ML-r2SCAN gives RbCrUO6(OH)·H2O (P21/c) a hole effective mass of 14 m_e.

ML-r2SCAN+rVV10 gives C11H8Br2 (P21) a hole effective mass of 6 m_e.

ML-r2SCAN gives Cs4K2ScSbF12 (P21/c) a hole effective mass of 18 m_e.

ML-r2SCAN gives Cs4K3Rb3At2O12 (I-4) a hole effective mass of 13 m_e.

ML-r2SCAN+rVV10 predicts that Ba5Bi2O2 (Fmmm) has a hole effective mass of 0.4 m_e.

ML-r2SCAN gives RbKGeF6 (P312) a hole effective mass of 39 m_e.

ML-r2SCAN+rVV10 predicts that RbBa2USe5 (I41md) has a hole effective mass of 1.8 m_e.

ML-r2SCAN+U gives Cs8Ce2Ni3Cl10F12 (Cm) a hole effective mass of 10 m_e.

ML-HSE06+SOC predicts that GeS (Fm-3m) has a hole effective mass of 0.12 m_e.

ML-r2SCAN+rVV10 gives C8H9YO5S (P-1) a hole effective mass of 7 m_e.

ML-r2SCAN+rVV10 predicts that K2CsTiAs2 (Ibam) has a hole effective mass of 8 m_e.

ML-r2SCAN+U gives potassium nonachlorodimolybdate(III) (P63/m) a hole effective mass of 6 m_e.

ML-r2SCAN predicts that Cu2InBTe4 (I-4) has a hole effective mass of 0.5 m_e.

ML-r2SCAN+rVV10 predicts that C12H12FNO3 (P-1) has a hole effective mass of 11 m_e.

ML-r2SCAN+U predicts that Li3Mg3FeO8 (P-1) has a hole effective mass of 4 m_e.

ML-r2SCAN predicts that Sr2BiV3O11 (P-1) has a hole effective mass of 6 m_e.